Sr3Ga3Co (Cm)
functional: ML-r²SCAN
resistivity times mean free path along best axis: 18.5 ×10⁻¹⁶ Ω m²